According to ML-r2SCAN+rVV10, the rutile-structured SnO2(101)/Nb(110) interface (remark: this method failed a lab check) has an interfacial work of separation of 4.42 J/m^2. At the ML-r2SCAN+rVV10 level, Ag(111) on SiC(11−20) (4H structure) (remark: this method failed a lab check) shows an interfacial work of separation of 1.86 J/m^2. According to ML-r2SCAN+rVV10, the orthorhombic perovskite-structured LaGaO3(120)/Ni(001) interface (remark: this method failed a lab check) has an interfacial work of separation of 1.74 J/m^2. At the ML-r2SCAN+rVV10 level, the CrB-structured TaB(101)/Ag(001) interface (remark: this method failed a lab check) shows an interfacial work of separation of 2.49 J/m^2. At the ML-r2SCAN+rVV10 level, Na(110) on ZrO2(101) (tetragonal zirconia structure) (remark: this method failed a lab check) shows an interfacial work of separation of 0.57 J/m^2. According to ML-r2SCAN+rVV10, the X2 oxyorthosilicate-structured Y2SiO5(001)/Al3Sc(111) interface (remark: this method failed a lab check) has an interfacial work of separation of 1.08 J/m^2. At the ML-r2SCAN+rVV10 level, the ZrO2(001) (baddeleyite type)/Cd(0001) interface (remark: this method failed a lab check) shows an interfacial work of separation of 0.56 J/m^2. According to ML-r2SCAN+rVV10, the X2 oxyorthosilicate-structured Y2SiO5(001)/Rh(111) interface (remark: this method failed a lab check) has an interfacial work of separation of 1.18 J/m^2. At the ML-r2SCAN+rVV10 level, the SiO2(111) (α-cristobalite type)/Pb(001) interface (remark: this method failed a lab check) shows an interfacial work of separation of 0.37 J/m^2. At the ML-r2SCAN+rVV10 level, the ζ-Fe2N-structured Mo2C(101)/Ru(0001) interface (remark: this method failed a lab check) shows an interfacial work of separation of 4.55 J/m^2. At the ML-r2SCAN+rVV10 level, the WC-terminated ζ-Fe2N-structured W2C(110)/Pb(111) interface (remark: this method failed a lab check) shows an interfacial work of separation of 1.96 J/m^2. According to ML-r2SCAN+rVV10, the rock salt-structured VC(001)/Sb(0001) interface (remark: this method failed a lab check) has an interfacial work of separation of 0.61 J/m^2. According to ML-r2SCAN+rVV10, the ilmenite-structured ZnTiO3(0001)/Cd(0001) interface (remark: this method failed a lab check) has an interfacial work of separation of 0.79 J/m^2. At the ML-r2SCAN+rVV10 level, the TiAl-terminated antiperovskite-structured Ti3AlC(111)/CoAl(110) interface (remark: this method failed a lab check) shows an interfacial work of separation of 4.61 J/m^2. At the ML-r2SCAN+rVV10 level, the Al2O3(0001) (corundum type)/RuAl(110) interface (remark: this method failed a lab check) shows an interfacial work of separation of 1.37 J/m^2. According to ML-r2SCAN+rVV10, Cd(0001) on LaGaO3(010) (orthorhombic perovskite structure) (remark: this method failed a lab check) has an interfacial work of separation of 1.59 J/m^2. At the ML-r2SCAN+rVV10 level, the zircon-structured YPO4(100)/RuAl(110) interface (remark: this method failed a lab check) shows an interfacial work of separation of 0.84 J/m^2. At the ML-r2SCAN+rVV10 level, the Hf-terminated aluminium diboride-structured HfB2(0001)/Ni(111) interface (remark: this method failed a lab check) shows an interfacial work of separation of 5.37 J/m^2. According to ML-r2SCAN+rVV10, the C-terminated antiperovskite-structured Ti3AlC(111)/Os(0001) interface (remark: this method failed a lab check) has an interfacial work of separation of 5.47 J/m^2. At the ML-r2SCAN+rVV10 level, the rock salt-structured VN(001)/Hf(0001) interface (remark: this method failed a lab check) shows an interfacial work of separation of 3.32 J/m^2. According to ML-r2SCAN+rVV10, Cu3Au(111) on MoN(10−10) (δ-MoN structure) (remark: this method failed a lab check) has an interfacial work of separation of 2.08 J/m^2. At the ML-r2SCAN+rVV10 level, the matlockite-structured BiOCl(001)/NiAl(110) interface (remark: this method failed a lab check) shows an interfacial work of separation of 0.31 J/m^2. According to ML-r2SCAN+rVV10, Cd(0001) on ThO2(111) (fluorite structure) (remark: this method failed a lab check) has an interfacial work of separation of 0.57 J/m^2. At the ML-r2SCAN+rVV10 level, the wolframite-structured MgWO4(−111)/TiN(001) interface (remark: this method failed a lab check) shows an interfacial work of separation of 1.10 J/m^2.